Output of a DFT surrogate for possibly hypothetical materials (not calculations)

Within ML-DFT-r2SCAN, the yttrium platinum niobium oxide YPtNbO6 (P-31c) is found to have an electron effective mass of 2.72 mₑ.
SrLu6Al6Tl2Cu4 (P-6m2) was studied in ML-DFT-PBEsol, where its electron-phonon resistivity at 300 K equals 37.3 μΩ·cm.
Sr4CuAsS3 (P63/mmc) was studied in ML-DFT-HSE06, where its electronic contribution to the dielectric constant equals 5.70.
ordered CuSn0.5Ge0.5S2 (Pmn21) was studied in ML-DFT-r2SCAN, where its predicted electronic band gap equals 1.13 eV.